Surrogate-model predictions (not first-principles results):

- Sr(BrO3)2 (C2/c): ML-DFT (r2SCAN) (remark: without LO-TO splitting) top zone-centre optical mode 858 cm-1
- LiZnCrF6 (P-31c): ML-r2SCAN+U (remark: without LO-TO splitting) top zone-centre optical mode 608 cm-1
- As3Si2O8 (Pc): ML-r2SCAN+U (remark: without LO-TO splitting) top zone-centre optical mode 1106 cm-1
- Ag2TiSnS4 (P222): ML-r2SCAN+rVV10 (remark: without LO-TO splitting) top zone-centre optical mode 414 cm-1
- Cs2LiScF6 (R-3m): ML-r2SCAN+U (remark: without LO-TO splitting) top zone-centre optical mode 538 cm-1
- Fe(VO)2(PO4)2·4H2O (I4/m): ML-r2SCAN+U (remark: without LO-TO splitting) top zone-centre optical mode 3580 cm-1
- Ra3Sr2CaO6 (C2/m): ML-DFT (r2SCAN) (remark: without LO-TO splitting) top zone-centre optical mode 426 cm-1
- FeRhO3 (R3m): ML-r2SCAN+U (remark: without LO-TO splitting) top zone-centre optical mode 647 cm-1
- Zr8Sc2Se12O (Amm2): ML-DFT (r2SCAN) (remark: without LO-TO splitting) top zone-centre optical mode 389 cm-1
- CdSi4NiO10 (P1): ML-r2SCAN+U (remark: without LO-TO splitting) top zone-centre optical mode 1175 cm-1
- Ba6YPa6MoO25 (P4mm): ML-DFT (r2SCAN) (remark: without LO-TO splitting) top zone-centre optical mode 784 cm-1
- TlMo2S2Cl7 (Pmmn): ML-r2SCAN+U+rVV10 (remark: without LO-TO splitting) top zone-centre optical mode 529 cm-1
- HfNbCrTeS5 (P3m1): ML-r2SCAN+rVV10 (remark: without LO-TO splitting) top zone-centre optical mode 374 cm-1
- NaInHP3O10 (P-1): ML-DFT (r2SCAN) (remark: without LO-TO splitting) top zone-centre optical mode 2275 cm-1
- ScGaFe2O6 (C2/c): ML-DFT (r2SCAN) (remark: without LO-TO splitting) top zone-centre optical mode 741 cm-1
- Rb3NiSi4 (Pmmn): ML-DFT (r2SCAN) (remark: without LO-TO splitting) top zone-centre optical mode 505 cm-1
- rock-salt AmN: ML-r2SCANh (remark: without LO-TO splitting) top zone-centre optical mode 233 cm-1
- RaTi2Fe2O8 (P-1): ML-DFT (r2SCAN) (remark: without LO-TO splitting) top zone-centre optical mode 859 cm-1
- Sc5FeSi2Ni4O17 (Cc): ML-r2SCAN+U+rVV10 (remark: without LO-TO splitting) top zone-centre optical mode 906 cm-1
- TlReO4 (Pbcn): ML-DFT (r2SCAN) (remark: without LO-TO splitting) top zone-centre optical mode 975 cm-1
- RbGd2CuTe4 (Cmcm): ML-r2SCAN+rVV10 (remark: without LO-TO splitting) top zone-centre optical mode 168 cm-1
- SnClF (Pnma): ML-DFT (r2SCAN) (remark: without LO-TO splitting) top zone-centre optical mode 368 cm-1
- K2NaIn5Pt4Se (Pm): ML-r2SCAN+rVV10 (remark: without LO-TO splitting) top zone-centre optical mode 212 cm-1
- As2AlCrS6 (C2/c): ML-DFT (r2SCAN) (remark: without LO-TO splitting) top zone-centre optical mode 441 cm-1
- AuAlSe2 (C2): ML-DFT (r2SCAN) (remark: without LO-TO splitting) top zone-centre optical mode 378 cm-1
- MgZrSb2O8 (Immm): ML-hybrid DFT (HSE06) (remark: without LO-TO splitting) top zone-centre optical mode 815 cm-1
- YSe5 (Cmcm): ML-r2SCAN+rVV10 (remark: without LO-TO splitting) top zone-centre optical mode 284 cm-1
- Ag8SiS6 (Pna21): ML-r2SCAN+rVV10 (remark: without LO-TO splitting) top zone-centre optical mode 496 cm-1
- Cs2ThI8 (C2/m): ML-r2SCAN+rVV10 (remark: without LO-TO splitting) top zone-centre optical mode 171 cm-1
- Si2BAsO8 (P-4): ML-DFT (r2SCAN) (remark: without LO-TO splitting) top zone-centre optical mode 1194 cm-1
- BaWO4 (I4_1/a): ML-hybrid DFT (HSE06) (remark: without LO-TO splitting) top zone-centre optical mode 949 cm-1
- Hf2ZrTi2WN7 (I41/a): ML-DFT (r2SCAN) (remark: without LO-TO splitting) top zone-centre optical mode 660 cm-1